# Learned estimates of DFT results for materials that may not exist (not simulated directly)

ML-r2SCAN+U predicts that MgCoSnF6 (space group P312) (remark: without LO-TO splitting) has a highest optical phonon frequency at Γ of 462 cm^-1.